Output of a DFT surrogate for materials that may not exist.

When the S6 Sn1 Te2(100) surface in C2/m is calculated with ML-r²SCAN+rVV10, the surface energy σ is 0.17 J/m².

When ScH2 on Si(001), with segregated In is calculated with ML-r²SCAN with HSE06 band edges (remark: this method failed a lab check), the φBn is 0.25 eV.

When Ge1 Hg2 S2 Se2 in P2₁ is calculated with ML-hybrid DFT (HSE06), the predicted electronic band gap is 1.59 eV.

When the Au3 Dy1 F12(101̄1) surface in R3̄c (from the bulk band edges) is calculated with ML-DFT (r2SCAN) (remark: 4f levels left out), the ionization potential (IP) is 9.46 eV.

We ran ML-r²SCAN+rVV10 on Pnma Sr2Sn(001) on 6H SiC(10-10) (remark: this method failed a lab check) and found that its work of separation is 2.34 J/m².

When Cl6 Li1 Os1 Rb1 in P312 is calculated with ML-r²SCAN+rVV10, the predicted electronic band gap is 0.41 eV.

When an amorphous SiO₂–HfO₂ dielectric stack incorporating a layer of Dy–Ge–O with cation fractions of 75% Dy and 25% Ge is calculated with ML-DFT (r2SCAN) (remark: a learned potential made the glass; this method failed a lab check; the HfO2 is largely crystalline), the threshold voltage shift is -0.312 V.

When Cu(001) on wurtzite-type BeO(101̄0) is calculated with ML-r²SCAN+rVV10 (remark: this method failed a lab check), the work of separation is 0.71 J/m².

We ran ML-r²SCAN+rVV10 with HSE06 band edges on the cubic AlSb(110)/tetragonal SnO₂(100) heterointerface and found that its valence band offset ΔEv (positive if lower in SnO₂) is 3.23 eV.

We ran ML-RPBE on the Ag2 O12 V3 Y1 Zn2(100) surface in I4₁/acd and found that its energy of adsorption of OH (GGA-RPBE) is 0.99 eV.

We ran ML-r²SCAN+rVV10 on CuPd(110) on KBr(001) (rock salt structure) (remark: this method failed a lab check) and found that its work of separation is 0.58 J/m².

We ran ML-r²SCAN+rVV10 on S2 Te6 Ti1 V3 in Fmm2 and found that its shear modulus G is 19.6 GPa.

We ran ML-r²SCAN+rVV10 on Ba3 Mg1 S3 Te2 in P6̄2m and found that its formation energy from the elements is -1.82 eV per atom.

When TaTi5NbNiN6 in Cm is calculated with ML-revTPSS, the formation energy from the elements is -1.57 eV per atom.

When Al₃Lu on a-HfO₂ is calculated with ML-DFT (r2SCAN) (remark: a learned potential made the glass), the rigid work of separation is 2.34 J/m².

We ran ML-DFT (r2SCAN) on a neutral aluminum monovacancy in Al4 Gd2 O9 in P3̄c1 (in the aluminum-rich limit) and found that its energy of formation is 11.97 eV.

When the Ag2 Al1 Ba6(010) surface in Fmmm is calculated with ML-r²SCAN+rVV10, the work function φ is 2.51 eV.

We ran ML-r²SCAN+rVV10 on the O4 S3 Y4(100) surface in Amm2 and found that its surface energy σ is 1.19 J/m².

When cubic TiN(100) grown on cubic ScSe(100) is calculated with ML-r²SCAN+rVV10 (remark: this method failed a lab check), the work of separation is 0.96 J/m².

We ran ML-r²SCAN+rVV10 on Cl3 O12 Y1 in P6₃/m and found that its B0 is 28.9 GPa.

When TiN(001) on ZrO2(001) (tetragonal zirconia structure) is calculated with ML-r²SCAN+rVV10 with HSE06 band edges, the φBn is 0.86 eV.

We ran ML-DFT (r2SCAN) on the Cr5 Er9 Li2 S24 Ti1(010) surface in P2₁/c (remark: 4f levels left out) and found that its ionization potential (IP) is 5.32 eV.

When Cl4 Cs2 I2 Sn1 in I4/mmm is calculated with ML-HSEsol, the static dielectric constant is 6.8.

We ran ML-GW (G0W0 from r²SCAN) on Na2CaGe2Mo6Se8S3 in P1 and found that its predicted electronic band gap is 1.71 eV.